| Crystal | Space group | Case | Functional | Remark | Result |
|---|---|---|---|---|---|
| DyCuAl | Pnma | - | ML-r²SCAN | - | resistivity ρ at 300 K 42.8 μΩ·cm |
| cubic PbSe (100)/orthorhombic SrCaSn (001) junction, fit 2 | - | - | ML-r2SCAN+rVV10 with HSE06 band edges | - | ΔEv (PbSe relative to SrCaSn) -0.79 eV |
| Lu3FeO6 | Cmc2_1 | - | ML-HSE06, on the structure from r2SCAN | - | high-frequency dielectric constant ε∞ 4.06 |
| Fe2Te2Se | R-3m | - | ML-HSE | - | estimated energy band gap 0.00 eV |
| amorphous Si88Mn12 oxynitride with 29% N | - | - | ML-HSE | a learned potential made the glass | estimated electronic band gap taking tail states into account 3.87 eV |
| potassium chlorostannate(101) slab | P4/mnc | from the bulk band edges | ML-HSE | - | ionization potential 8.01 eV |
| amorphous Ti75Y25 alloy | - | - | ML-r²SCAN | a learned potential made the glass; the modulus is about 15% above a fully relaxed glass's | Young modulus 62 GPa |
| InCuAg2As2O10 | P-1 | - | ML-r2SCAN and HSE06 | - | static dielectric constant κ 10.4 |
| GePu2S5 | P1 | - | ML-r²SCAN | - | estimated energy band gap 0.35 eV |
| rhombohedral YOF (0001) on a cuprite Cu2O (110) substrate | - | - | ML-r2SCAN+rVV10 | this method failed a lab check | work of separation W_sep 0.68 J/m2 |
| In0.125Al0.25Ga0.625As0.5625Sb0.4375/Zn0.875Cd0.125S0.5Te0.5 on InP(110) | - | - | ML-HSE06 with spin–orbit coupling | this method failed a lab check | ΔEv (In0.125Al0.25Ga0.625As0.5625Sb0.4375 relative to Zn0.875Cd0.125S0.5Te0.5) 0.80 eV |
| MgMoMn2 | I4/m | - | ML-r²SCAN | - | estimated energy band gap 0.00 eV |
| Sr8MnNi3Te4O24 | R3 | for T = 300 K | ML-r²SCAN | - | isotopically pure κph 1.62 W/m·K |
| Ru (10-11)/1L-α-In2Se3 (tetrahedral In down) | - | - | ML-r2SCAN+rVV10 with HSE06 band edges | this method failed a lab check | Schottky barrier height for electrons 0.25 eV |
| CrSn2O4(PO4)2 | P-1 | - | ML-HSE | - | estimated energy band gap 3.73 eV |
| TiN (001) on PdCoO2 (01−12) (delafossite type) | - | - | ML-r2SCAN+rVV10 | this method failed a lab check | work of separation W_sep 2.10 J/m2 |